bilayer LuBiTe3 / ML-r²SCAN+rVV10 (remark: this method failed a lab check) / work of adhesion (Wad): 0.283 J m⁻²
Cs2Li5Sb2 (P-3m1) / ML-r²SCAN+rVV10 / compression modulus: 13.7 GPa